Properties predicted by machine learning for possibly hypothetical materials (not first-principles results)

an ML model of a dielectric-dependent hybrid with spin–orbit coupling run on PbTi0.25Ge0.75O3/NaNbO3, strained to Sr0.5Ca0.5GeO3 (001) (remark: this method failed a lab check) finished: conduction band step from PbTi0.25Ge0.75O3 to NaNbO3 = -0.3 eV
an ML model of a dielectric-dependent hybrid with spin–orbit coupling run on SrTiO3/LaGa0.25Sc0.75O3 on LaScO3(001) (remark: this method failed a lab check) finished: conduction band step from SrTiO3 to LaGa0.25Sc0.75O3 = 2.7 eV